Source of all values: a machine-learned model estimating the named method's output, not calculations or measurements. Some random noise has been added.

Entry for the Ag-vacancy pair (Ag$_\text{Ga}$–V$_\text{O}$) in beta-gallium oxide: surrogate HSE06 binding energy (positive if they attract) (between neutral defects) = 4.3 eV.
We report the surrogate HSE06 pair binding energy for neutral defects (energy released on pairing) for a defect pair of an As vacancy and a Ge-for-Ga substitution in zinc-blende gallium(III) arsenide (F-43m, No. 216) as 0.86 eV.
Entry for the (P_O + V_O) complex in rutile SnO₂: surrogate HSE06 association energy for neutral pair from neutral constituents (energy cost of separating the pair) = 1.84 eV.
For Sn on the Ti site paired with Al on the Ti site (Sn_Ti–Al_Ti) in anatase TiO2, surrogate HSE06 gives the pairing energy (isolated defects minus complex) for neutral pair from neutral constituents as about 0.54 eV.
Using surrogate HSE06, we find that the association energy (neutral pair from neutral constituents, positive if bound) for an interstitial Na atom paired with an interstitial Pd atom (Na_i–Pd_i) in cubic diamond (carbon) is 3.3 eV.
Method: surrogate HSE06; property: association energy for neutral defects (positive means attraction); structure: a Sb-on-O substitution complexed with B at an interstitial site in rutile germania (P4$_2$/mnm); value: -0.2 eV.
For the Cl$_{i}$–V$_{O}$ pair in bromellite (beryllium oxide), the surrogate HSE06 binding energy (neutral pair from neutral constituents, > 0 is attractive) is 12.1 eV.
Surrogate HSE06 | the vacancy–Ti complex (V_P–Ti_i) in zinc-blende GaP (F-43m) | pair binding energy (energy cost of separating the pair) for neutral defects | about 2.7 eV
Result for P on O's site next to interstitial C in rhombohedral LaAlO3 (R-3c), surrogate HSE06 level, E_bind for neutral pair from neutral constituents (> 0 is attractive): about 2.33 eV.
For the association energy for neutral defects (isolated defects minus complex) of Sc on Ti's site next to interstitial Co in anatase TiO2 (I41/amd), surrogate HSE06 yields 3.7 eV.
For a complex of substitutional Cr on the Ga site and substitutional Mg on the Ga site in InGaZnO4 (#10, chemically ordered alloy), the binding energy (positive if they attract) (between neutral defects) at the surrogate HSE06 level of theory is about 1.7 eV.
Surrogate HSE06 predicts the complex binding energy for neutral pair from neutral constituents (positive = bound) for the complex formed by Se on the O site and the Ag interstitial in indium gallium zinc oxide (P2/m, monoclinic, ordered alloy) to be 0.4 eV.
Going by surrogate HSE06, the binding energy Eb (isolated defects minus complex) for neutral defects for a sulfur-for-oxygen substitution paired with vanadium in an interstitial position in monoclinic HfO2 (P21/c, #14) should be 0.5 eV.
The pair binding energy (neutral pair from neutral constituents, positive means attraction) obtained with surrogate HSE06 for the complex formed by Ni substituting for B and interstitial Pt in h-BN is 1.6 eV.
The surrogate HSE06 prediction for the E$_{b}$ (neutral defects, energy released on pairing) of Cr on In's site next to Sr on In's site in CuAu-I ordered InGaAs2 (P-4m2, an ordered alloy) is 0.98 eV.
[surrogate HSE06] The complex binding energy (neutral pair from neutral constituents, isolated defects minus complex) for Nb on Al's site next to interstitial F in theta-Al2O3 (C2/m) is about 6.14 eV.
In surrogate HSE06, the E_bind for neutral defects (positive means attraction) associated with the H_i–S_i center in C-type O3Sc2 is about 3.09 eV.
